Neural-network predictions for possibly hypothetical materials (not simulated directly):

When a Nb2Se (001) (C2/m)/Ru (0001) (P6_3/mmc) stack is calculated with ML-r2SCAN+rVV10, the contact potential difference is -1.5 eV.